Estimated by a model fitted to DFT

LuRh2(110) on LiZn(110) by surrogate r²SCAN+rVV10 -> ideal work of separation (W_sep) 3.04 J/m²
P63/m Nb3Te4(10-10) on F-43m SiC(110) by surrogate r²SCAN+rVV10 (remark: this method failed a lab check: work of separation) -> ideal work of separation (W_sep) 1.41 J/m²
Ta2C(10-10) on InI(010) by surrogate r²SCAN+rVV10 (remark: this method failed a lab check: work of separation) -> ideal work of separation (W_sep) 2.26 J/m²
Lu(10-11) on BaMg2Sb2(0001) by surrogate r²SCAN+rVV10 (remark: this method failed a lab check: work of separation) -> ideal work of separation (W_sep) 1.6 J/m²
ScRh3(100) on GaAs(100) by surrogate r²SCAN+rVV10 (remark: this method failed a lab check: work of separation) -> ideal work of separation (W_sep) 3.67 J/m²
P-3m1 Tm2O2S(0001) on I41/a CaWO4(112) by surrogate r²SCAN+rVV10 -> ideal work of separation (W_sep) 1.1 J/m²
TiAl3(101) on AuSn(10-11) by surrogate r²SCAN+rVV10 -> ideal work of separation (W_sep) 2.54 J/m²
Pm-3m SrMg(111) on Pm-3m TiRu(100) by surrogate r²SCAN+rVV10 -> ideal work of separation (W_sep) 3.09 J/m²
monoclinic MoO2(100) on NbSi2(0001) by surrogate r²SCAN+rVV10 -> ideal work of separation (W_sep) 2.22 J/m²
NbP(001) on PdSb2(100) by surrogate r²SCAN+rVV10 -> ideal work of separation (W_sep) 2.99 J/m²
Fm-3m ScSe(100) on P63/mmc Hf(0001) by surrogate r²SCAN+rVV10 -> ideal work of separation (W_sep) 2.14 J/m²
Ag2BaS2(0001) on TlErS2(0001) by surrogate r²SCAN+rVV10 -> ideal work of separation (W_sep) 0.36 J/m²
I4/mcm Nb5Si3(110) on Im-3m Ir3Ge7(110) by surrogate r²SCAN+rVV10 -> ideal work of separation (W_sep) 3.6 J/m²
Fm-3m Cu(110) on Pnma ZrGe(001) by surrogate r²SCAN+rVV10 -> ideal work of separation (W_sep) 2.66 J/m²
La(001) in contact with SrF2(110) (fluorite structure) by surrogate r²SCAN+rVV10 (remark: this method failed a lab check: a work of adhesion's change between two substrates) -> separation work 0.72 J/m²
SrPd2(111) on NbAs2(001) by surrogate r²SCAN+rVV10 -> ideal work of separation (W_sep) 2.65 J/m²
V(110) in contact with Ti-terminated Ti3SiC2(0001) (312 MAX structure) by surrogate r²SCAN+rVV10 (remark: this method has passed no lab check, and failed one on pairs that react) -> separation work 4.43 J/m²
InP(110) on Cs2PtCl6(110) by surrogate r²SCAN+rVV10 -> ideal work of separation (W_sep) 0.25 J/m²
P213 CoSi(111) on P-62m Pd2Si(10-10) by surrogate r²SCAN+rVV10 -> ideal work of separation (W_sep) 3.67 J/m²
Li(110) in contact with Nb2C(01−11) (anti-CdI2 structure) by surrogate r²SCAN+rVV10 (remark: this method has passed no lab check, and failed one on pairs that react) -> separation work 1.98 J/m²
NiAs(10-10) on CuInTe2(110) by surrogate r²SCAN+rVV10 (remark: this method failed a lab check: work of separation) -> ideal work of separation (W_sep) 0.6 J/m²
Fddd RuGa2(010) on R-3m GeSb2Te4(0001) by surrogate r²SCAN+rVV10 -> ideal work of separation (W_sep) 0.98 J/m²
TaNi2(001) on CoGa(110) by surrogate r²SCAN+rVV10 -> ideal work of separation (W_sep) 3.78 J/m²
P63/mmc AuSn(10-10) on Pnma YCuS2(100) by surrogate r²SCAN+rVV10 (remark: this method failed a lab check: work of separation) -> ideal work of separation (W_sep) 0.57 J/m²
Mo(110) on LaSb(100) by surrogate r²SCAN+rVV10 -> ideal work of separation (W_sep) 2.23 J/m²
Hf(0001) in contact with W-terminated W2B(001) (CuAl2 structure) by surrogate r²SCAN+rVV10 (remark: this method has passed no lab check, and failed one on pairs that react) -> separation work 5.18 J/m²
BaZrO3(100) on RuAs2(101) by surrogate r²SCAN+rVV10 -> ideal work of separation (W_sep) 1.43 J/m²
bcc W(110) on BAs(111)B by surrogate r²SCAN+rVV10 (remark: this method failed a lab check: work of separation) -> ideal work of separation (W_sep) 3.16 J/m²
P4/mmm CoPt(001) on P6/mmm ThNi2(10-11) by surrogate r²SCAN+rVV10 -> ideal work of separation (W_sep) 4.12 J/m²
CoGe(100) on Li3P(0001) by surrogate r²SCAN+rVV10 (remark: this method failed a lab check: work of separation) -> ideal work of separation (W_sep) 1.4 J/m²
VRh3(100) on YAg(111) by surrogate r²SCAN+rVV10 -> ideal work of separation (W_sep) 3.27 J/m²
HfGe2(001) on NbSe2(0001) by surrogate r²SCAN+rVV10 -> ideal work of separation (W_sep) 0.93 J/m²